Machine-learning estimates.

| compound | space group | system | method | remark | result |
|---|---|---|---|---|---|
| Ni3Sb on BAs(001) | - | - | ML-r²SCAN | - | interface energy E_int 0.71 J/m^2 |
| La2SiO5(100) grown on monoclinic Ga2O3(100) | - | - | ML-r²SCAN+rVV10 with HSE06 band edges | - | valence band lineup (La2SiO5 measured from Ga2O3) 0.51 eV |
| Ba3MgSn4 | Pmmn | - | ML-r²SCAN | - | formation energy -0.70 eV/atom |
| Al0.875In0.125As/AlSb0.625P0.375 grown on GaAs0.6875Sb0.3125(001) | - | - | ML-HSE06 + SOC | this method failed a lab check | valence band lineup (In0.125Al0.875As measured from AlP0.375Sb0.625) -0.58 eV |
| HfMg4SnAu6 | P4/mmm | - | ML-r²SCAN | - | formation energy -0.52 eV/atom |
| Cs2MgZrS4 (001) surface | Fddd | - | ML-r²SCAN | - | ionization potential (IP) 5.14 eV |
| amorphous Zr0.7Mg0.3O1.7 on 3C-SiC | - | - | ML-r²SCAN with hybrid band edges | a learned potential made the glass; this method failed a lab check | electron tunneling barrier 2.37 eV |
| NiZnPtO4 | I-42m | - | ML-r²SCAN | - | predicted E_gap 1.01 eV |
| RbGeBr3 (rubidium germanium tribromide) | Cmc21 | - | ML-HSE06+D3 | - | formation energy -1.14 eV/atom |
| MgCl2(0001) grown on LiB3O5(100) | - | - | ML-r²SCAN+rVV10 | this method failed a lab check | work of interfacial separation 0.17 J/m^2 |
| AsS2(100) grown on GaAs(100) | - | - | ML-r²SCAN+rVV10 with HSE06 band edges | - | valence band lineup (AsS2 measured from GaAs) -0.97 eV |
| TmFe4Si2 | Pnnm | - | ML-r²SCAN | - | intraband plasma frequency 2.93 eV |
| NdMn3V4O12 | Im-3 | - | ML-r²SCAN+U | - | electron band mass 2.42 mₑ |
| Li2O | Pnma | N on O's site | ML-r²SCAN with HSE06 band edges | further charges may be stable | (0/+) defect level above the top of the valence band 1.28 eV |
| Lu2SnMoO8 | Cm | - | ML-r²SCAN | - | effective hole mass 3.3 mₑ |
| HfMnGa5 | P4/mmm | - | ML-r²SCAN | - | room-temperature resistivity 34.7 micro-ohm cm |